Approximate values from a learned model.

crystal & symmetry & method & resistivity ρ at 300 K [μΩ·cm] \\
\hline
CeIrAl$_{4}$Pt$_{2}$ & P4/mmm, no. 123 & ML-r²SCAN & 22.6 \\
SmPdC$_{2}$ & P4/nmm, no. 129 & ML-r²SCAN & 36.3 \\
SrNiIn3 & I4mm & ML-r²SCAN & 14.7 \\
NiCuZn & C2/c, no. 15 & ML-PBEsol + spin-orbit coupling & 4.9 \\